| compound | space group | system | functional | remark | result |
|---|---|---|---|---|---|
| Ti4InPN2 | P-6m2 | - | ML-HSE06 | - | estimated electronic band gap 0.00 eV |
| InP0.875Sb0.125/In0.25Al0.75As on InAs(110) | - | - | ML-HSE06 + spin-orbit coupling | this method failed a lab check | valence band offset of the first layer with respect to the second layer 0.06 eV |
| interface of Al0.0625Ga0.9375As0.9375Sb0.0625 with ZnSeTe (Te fraction 0.375), strained to CdS0.6875Se0.3125 (110) | - | - | ML-HSE06 + spin-orbit coupling | this method failed a lab check | conduction band offset of the second layer with respect to the first layer 0.59 eV |
| TiZrAs2 | Cmc2_1 | - | ML-r2SCAN+rVV10 | - | estimated electronic band gap 0.00 eV |
| Li2Ag2HfSe4 | C222 | - | ML-r2SCAN+rVV10 | - | B_0 30.1 GPa |
| Ni2Mn3Mg9O16 | P1 | - | ML-r2SCAN+U | - | hole effective mass 7.5 mₑ |
| PrInGa | I41md | - | ML-r2SCAN | - | plasma frequency 3.69 eV |
| Cr(110) on BeAl2O4(100) (olivine structure) | - | - | ML-r2SCAN+rVV10 with HSE06 band edges | - | Φ_Bn 4.49 eV |
| IrCoTi2Li2Ge2 | I-42d | - | ML-HSE06 | - | estimated electronic band gap 1.75 eV |
| Au | Fm-3m | dilute V solute | ML-r2SCAN | - | solution enthalpy referenced to the pure solute element -0.27 eV |
| Cd2MgCa9Se12(001) surface | C2/m | - | ML-r2SCAN+rVV10 | - | surface energy 0.63 J m⁻² |
| Zn5O4Se | Cmc21 | - | ML-r2SCAN | - | E_f -1.44 eV atom⁻¹ |